| crystal | symmetry | theory | Eg (r2SCAN+SOC) [eV] |
|---|---|---|---|
| C21H30AgF6Sb | R3, No. 146 | ML-r²SCAN with spin–orbit coupling | 3.95 |